{"formula": "WZnAl", "sg": "No. 187", "xc": "ML-r2SCAN", "spectral reflectance R(λ) at 650 nm [%]": 45.4}
{"formula": "ScMgRh4Ga2", "sg": "No. 123", "xc": "ML-r2SCAN", "spectral reflectance R(λ) at 650 nm [%]": 51.8}
{"formula": "ZnIn2Sn2", "sg": "Cmcm", "xc": "ML-r2SCAN", "spectral reflectance R(λ) at 650 nm [%]": 87.7}
{"formula": "Po2Se", "sg": "C2/c", "xc": "ML-r2SCAN", "spectral reflectance R(λ) at 650 nm [%]": 76.6}